A fitted model's guesses for materials that may not exist (not first-principles results).

## As2 Ba1 Ti1 (P4/nmm, no. 129)
ML-r²SCAN results
wavelength (dip in reflectance): 497 nm

## C1 In1 Ti1 V1 (P6$_3$mc, no. 186)
ML-r²SCAN results
wavelength (dip in reflectance): 530 nm

## Mn8 N1 (I4/mmm, no. 139)
ML-r²SCAN results
wavelength (dip in reflectance): 481 nm

## Cu2 Hg1 Se4 Y1 (I$\bar{4}$2m, no. 121)
ML-r²SCAN results
wavelength (dip in reflectance): 596 nm

## Pd1 Pt1 Y1 Zn1 (P2$_1$/m, no. 11)
ML-r²SCAN results
wavelength (dip in reflectance): 471 nm

## Ti2CoZn (P4/mmm)
ML-r²SCAN results
wavelength (dip in reflectance): 495 nm

## Al8 Cu3 Ge9 Pa6 (P$\bar{3}$m1, no. 164)
ML-r²SCAN results
wavelength (dip in reflectance): 501 nm

## Mg3Pt5 (Cmmm)
ML-r²SCAN+rVV10 results
wavelength (dip in reflectance): 624 nm

## Au2 Ga1 Mg3 Y3 (P$\bar{6}$2m, no. 189)
ML-r²SCAN results
wavelength (dip in reflectance): 506 nm

## Dy2 Ge1 In1 Ni2 Pt2 (I4/mmm, no. 139)
ML-r²SCAN results
wavelength (dip in reflectance): 444 nm

## BaNiAl6 (P4/mmm)
ML-r²SCAN results
wavelength (dip in reflectance): 702 nm

## La2 Po1 S1 (Pmmn, no. 59)
ML-r²SCAN+rVV10 results
wavelength (dip in reflectance): 574 nm

## Ba3 Ge6 Ir2 La1 Ta2 Zn6 (P$\bar{3}$m1, no. 164)
ML-r²SCAN results
wavelength (dip in reflectance): 509 nm

## Bi1 Sb1 Sc4 Se2 (R$\bar{3}$m, no. 166)
ML-r²SCAN results
wavelength (dip in reflectance): 573 nm

## Ba4 I4 Se1 (P4/mmm, no. 123)
ML-r²SCAN+rVV10 results
wavelength (dip in reflectance): 604 nm

## Pd5As3 (Pmmn)
ML-r²SCAN results
wavelength (dip in reflectance): 455 nm

## Ga6 Ge1 Li2 Mg6 Zn3 (P$\bar{3}$m1, no. 164)
ML-r²SCAN results
wavelength (dip in reflectance): 624 nm

## Ca2 Ir2 Mn1 (C2/c, no. 15)
ML-r²SCAN results
wavelength (dip in reflectance): 493 nm

## In1 Nb1 Zn2 (P4/mmm, no. 123)
ML-r²SCAN results
wavelength (dip in reflectance): 583 nm

## Ga6 Ni21 Sb2 (Fm$\bar{3}$m, no. 225)
ML-r²SCAN results
wavelength (dip in reflectance): 425 nm

## Ba2 Co1 In1 N1 (P4/mmm, no. 123)
ML-r²SCAN results
wavelength (dip in reflectance): 528 nm

## Al1 Ge4 Ru5 (P4/mmm, no. 123)
ML-r²SCAN results
wavelength (dip in reflectance): 665 nm

## Mg3YIr2Sn3 (P-62m)
ML-r²SCAN results
wavelength (dip in reflectance): 465 nm

## Ag1 Pd3 Se6 (R3, no. 146)
ML-r²SCAN results
wavelength (dip in reflectance): 658 nm